Machine-learning estimates for known or invented materials (not calculations)

When La2Ag2Sn [P63/mmc, No. 194] is calculated with ML-DFT (r2SCAN), the Young's modulus is 66 GPa.